Learned estimates of DFT results for real and hypothetical materials (not simulated directly).

ML-hybrid DFT (HSE06) predicts that substitutional Si in γ-orthorhombic elemental boron (remark: further charges may be stable) has a (+/0) CTL above the VBM of 2.01 eV.
ML-DFT (r2SCAN) predicts that the monoclinic NaNbS5 (100) surface in P2_1/c has a surface energy of 0.13 J/m².
ML-r²SCAN+rVV10 with HSE06 band edges predicts that Sn(100) on BeAl2O4(101) (olivine structure) has an n-type Schottky barrier height of 4.57 eV.
ML-DFT (PBEsol) predicts that orthorhombic Al3C7Sc9Ta2 in Cmcm has a resistivity ρ at 300 K of 54 μΩ cm.